ML estimates for materials that may not exist.

At the ML model of the study of adsorption in HSE06 (starting from r2SCAN's structures) level, the (10-14) surface of YHf3C4 in R-3m shows an adsorption energy of CO by HSE06 of -2.05 eV.
According to ML-r2SCAN+U, trigonal MoRh₂O₆ in P3̄, No. 147 has a predicted band gap of 0.41 eV.
According to ML-r2SCAN, hexagonal CuY₂GeTe in P6₃/mmc, No. 194 has a formation energy of -1.08 eV per atom.
According to ML-HSE06, RbLi2P in Pmmn has a predicted band gap of 1.57 eV.
According to ML-r2SCAN, the N–Ti antisite pair in monoclinic Sn₆VTi₁₈N₃O₅ in C2/m, No. 12 (charge: 0) has an energy to exchange two nearby atoms of 5.87 eV.
At the ML-r2SCAN+rVV10 level, melt-quenched amorphous 27.4La₂O₃-47.1HfO₂-25.5SiO₂ (mol%) (remark: a learned potential made the glass) shows a formation energy of -3.63 eV/atom.
According to ML-HSE06, monoclinic PdAg₂NiFe₁₁O₂₀ in C2/c, No. 15 has a predicted band gap of 1.87 eV.
At the ML-PBEsol level, hexagonal PdMgGd in P6̄2m, No. 189 shows a phonon-limited resistivity at 300 K of 56 μΩ cm.